compound; space group; functional; mean sound speed [km/s]
BeZn₂P₂; P4₂/nmc; ML-r2SCAN; 3.75
Ca₁₀FePt₄Au₂; I4/mcm; ML-r2SCAN; 2.02
Gd₂W₃O₁₂; C2/c; ML-r2SCAN; 2.47
BaSr₃Ir₉Rh₃; R3̄m; ML-r2SCAN; 2.30
Zr₇B₃Te₃S₃; P321; ML-r2SCAN; 3.67
C₂₄H₂₂ClNO₃; P1; ML-r2SCAN+rVV10; 2.04
Y₈Si₅Sb; I4̄; ML-r2SCAN; 3.38
K₄U₃W₃O₂₀; P1; ML-r2SCAN; 2.41
CaIr₂Te; I4₁/amd; ML-r2SCAN; 2.22
Hf₃CuO; Cmcm; ML-r2SCAN; 2.85
SrAu₂Ge₂; I4/mmm; ML-r2SCAN; 1.86
Sc₃Ti₂Ta₂S₂; P3m1; ML-r2SCAN; 3.35
La₆PdIn₂; P6̄2m; ML-r2SCAN; 1.77
BeCd₂ZnS₄; I4̄; ML-r2SCAN+rVV10; 2.89
Ge5FePd6; Immm; ML-r2SCAN; 2.51
Na10CaEuTa2P8; P-4; ML-r2SCAN; 2.61